Estimated by a model fitted to DFT

| crystal | space group | system | theory | remark | result |
|---|---|---|---|---|---|
| monoclinic ZrO2 | - | Al on Zr's site next to Zr on O's site | estimated HSE06 | - | binding energy (positive if they attract) (Al_Zr(-1) + Zr_O(0) → Al_Zr–Zr_O(-1)) 1.7 eV |
| Ge | Fd-3m | vacancy-mediated Mo_Ge (V_Ge partner) in charge state -2, diamond-cubic | surrogate r2SCAN | - | migration barrier 1.43 eV |
| wurtzite ZnO | - | extra Be atom between lattice sites next to Cl substituting for O | ML-predicted HSE06 | shallow levels aren't counted | transition level for +3/+1 relative to the VBM 2.32 eV |
| CuAu-I ordered InGaAs2 | P-4m2 | La_Ga-La_In complex, an ordered alloy | ML-estimated HSE06 | - | binding energy for all-neutral constituents -0.08 eV |
| β-Ga2O3 | C2/m | complex of Te at a site normally held by O and substitutional Fe on the Ga site at nearest-neighbour separation | ML-estimated HSE06 | - | binding energy with pair and constituents neutral 0.18 eV |
| HfZrO4 | Pc | substitutional Al on the Hf site directly beside a vacant O site, an ordered alloy | estimated HSE06 | - | charge-conserving binding energy for Al_Hf(-1) + v_O(+1) → Al_Hf–v_O(0) 0.72 eV |
| sinoite (Si2N2O) | - | extra Fe atom between lattice sites paired with the Hf-on-Si substitution at nearest-neighbour distance | ML-HSE06 | shallow levels aren't counted | ε(+1/0) − E_V 3.18 eV |
| monoclinic HfO2 | - | single W atom replacing Hf paired with one Se atom in place of a host O atom at nearest-neighbour distance | surrogate HSE06 | - | neutral complex dissociation energy 0.67 eV |
| bulk 2H-MoS2 | - | complex of gallium replacing a molybdenum atom and a vacant molybdenum site | ML-predicted HSE06 | - | fixed-charge binding energy (q = -2) 0.77 eV |
| wurtzite AlN | - | hafnium in place of one aluminum atom paired with substitutional rhenium on the aluminum sublattice | estimated HSE06 | shallow levels aren't counted | transition level above valence band (+3/+2) 1.53 eV |
| β-Si3N4 | - | nearest-neighbor pair of In replacing a Si atom and an Al atom occupying a Si site | ML-estimated HSE06 | - | binding energy evaluated at the conduction band's bottom -0.74 eV |
| wurtzite GaN | - | single Cd atom replacing Ga immediately neighbouring Re substituting for Ga | surrogate HSE06 | shallow levels aren't counted | +2/+1 ionization level above the VBM 1.11 eV |